Surrogate-model predictions

When the Ti2InN(0001) (P6_3/mmc)/Co(100) (Fm-3m) interface is calculated with ML-estimated r²SCAN+rVV10, the work of separation is 5.32 J m⁻². We ran ML-estimated r²SCAN+rVV10 on P63/mmc Ti(10-11) on P63mc CdSe(10-10) (remark: this method failed a lab check: work of separation) and found that its work of separation is 2.13 J m⁻². We ran ML-estimated r²SCAN+rVV10 on Zr(0001) deposited on rhombohedral perovskite-type LaAlO3(10−14) (remark: this method failed a lab check: a work of adhesion's change between two substrates) and found that its work of separation is 2.42 J m⁻². We ran ML-estimated r²SCAN+rVV10 on the Mg(10-10) (P6_3/mmc)/Ge(100) (Fd-3m) interface (remark: this method failed a lab check: work of separation) and found that its work of separation is 1.45 J m⁻². When Pt(001) deposited on Si-terminated X1 oxyorthosilicate-type La2SiO5(010) is calculated with ML-estimated r²SCAN+rVV10 (remark: this method failed a lab check: a work of adhesion's change between two substrates), the work of separation is 0.95 J m⁻². When the Ni(110) (Fm-3m)/W2C(101) (Pbcn) interface is calculated with ML-estimated r²SCAN+rVV10, the work of separation is 4.96 J m⁻². When the HfGe2(010) (Cmcm)/Pd20Te7(01-12) (R-3) interface is calculated with ML-estimated r²SCAN+rVV10, the work of separation is 2.92 J m⁻². When Cmcm ScGe2(010) on R32 Ni3Se2(10-11) is calculated with ML-estimated r²SCAN+rVV10, the work of separation is 1.89 J m⁻². We ran ML-estimated r²SCAN+rVV10 on the C(0001) (P6_3/mmc)/InF3(10-14) (R-3c) interface (remark: this method failed a lab check: work of separation) and found that its work of separation is 0.3 J m⁻². We ran ML-estimated r²SCAN+rVV10 on Cmcm BaPd(111) on Cmcm NiB(111) and found that its work of separation is 2.19 J m⁻². When Fm-3m Ac(100) on P4/mmm TiAl(001) is calculated with ML-estimated r²SCAN+rVV10, the work of separation is 2.33 J m⁻². When the CuMnAs(001) (P4/nmm)/Pd7Se4(100) (P2_12_12) interface is calculated with ML-estimated r²SCAN+rVV10, the work of separation is 2.73 J m⁻². When I41md NbAs(001) on Fm-3m CaF2(111) is calculated with ML-estimated r²SCAN+rVV10 (remark: this method failed a lab check: work of separation), the work of separation is 1.06 J m⁻². We ran ML-estimated r²SCAN+rVV10 on the SrNbO3(010) (Pnma)/ScPt3(100) (Pm-3m) interface and found that its work of separation is 3.16 J m⁻². We ran ML-estimated r²SCAN+rVV10 on the TiTe2(0001) (P-3m1)/Ta2Ni(211) (I4/mcm) interface and found that its work of separation is 1.91 J m⁻². When the La(0001) (P6_3/mmc)/HfZrO4(101) (P-1) [baddeleyite (-101)] interface is calculated with ML-estimated r²SCAN+rVV10 (remark: this method failed a lab check: work of separation), the work of separation is 1.77 J m⁻². When the Ca2Si(011) (Pnma)/ZrCoBi(110) (F-43m) interface is calculated with ML-estimated r²SCAN+rVV10, the work of separation is 1.5 J m⁻². We ran ML-estimated r²SCAN+rVV10 on the YRh2(111) (Fd-3m)/AlF3(0001) (R-3c) interface (remark: this method failed a lab check: work of separation) and found that its work of separation is 2.09 J m⁻². We ran ML-estimated r²SCAN+rVV10 on Fm-3m Rh(110) on P-3m1 MgBr2(0001) (remark: this method failed a lab check: work of separation) and found that its work of separation is 0.48 J m⁻². We ran ML-estimated r²SCAN+rVV10 on the Fe3Al2Si4(010) (Cmcm)/HfSe3(10-1) (P2_1/m) interface (remark: this method failed a lab check: work of separation) and found that its work of separation is 2.32 J m⁻². When the CaGa4O7(110) (C2/c)/Sb2TeSe2(0001) (R3m) interface is calculated with ML-estimated r²SCAN+rVV10, the work of separation is 0.44 J m⁻². We ran ML-estimated r²SCAN+rVV10 on the Au(110) (Fm-3m)/Li3NbO4(100) (I-43m) interface (remark: this method failed a lab check: work of separation) and found that its work of separation is 0.63 J m⁻². We ran ML-estimated r²SCAN+rVV10 on the Tb(0001) (P6_3/mmc)/BaAg5(11-21) (P6/mmm) interface and found that its work of separation is 2.18 J m⁻². When the Co(110) (Fm-3m)/MnIr(110) (P4/mmm) interface is calculated with ML-estimated r²SCAN+rVV10, the work of separation is 4.57 J m⁻². We ran ML-estimated r²SCAN+rVV10 on the SmRh(110) (Pm-3m)/Li2Se(110) (Fm-3m) interface (remark: this method failed a lab check: work of separation) and found that its work of separation is 1.02 J m⁻². When the BaSrTi2O6(100) (I4mm) [perovskite (110)]/CaNb2O6(100) (Pbcn) interface is calculated with ML-estimated r²SCAN+rVV10, the work of separation is 0.96 J m⁻². When P-62m Pt2Ge(11-21) on Pnma TiB(101) is calculated with ML-estimated r²SCAN+rVV10, the work of separation is 4.76 J m⁻². When the La(111) (Fm-3m)/V(110) (Im-3m) interface is calculated with ML-estimated r²SCAN+rVV10, the work of separation is 2.96 J m⁻². When the WN(10-10) (P-6m2)/BaTiO3(100) (P4mm) interface is calculated with ML-estimated r²SCAN+rVV10 (remark: this method failed a lab check: work of separation), the work of separation is 1.51 J m⁻². When the V3B2(100) (P4/mbm)/GeTe(100) (Fm-3m) interface is calculated with ML-estimated r²SCAN+rVV10 (remark: this method failed a lab check: work of separation), the work of separation is 3.53 J m⁻². We ran ML-estimated r²SCAN+rVV10 on the FeCo(110) (Pm-3m)/ZrAl3(001) (I4/mmm) interface and found that its work of separation is 3.89 J m⁻². When the LaPt2(100) (Fd-3m)/ZrH2(101) (I4/mmm) interface is calculated with ML-estimated r²SCAN+rVV10, the work of separation is 2.16 J m⁻².